A fitted model's guesses for possibly hypothetical materials (not simulated directly).

Task: estimate the ML-r2SCAN meta-GGA result for Pa$_{7}$NO$_{20}$ (No. 66).
Answer: hole effective mass 2.16 mₑ

Task: estimate the ML-r2SCAN meta-GGA result for Li2EuIO6 (P4/m).
Answer: hole effective mass 7.1 mₑ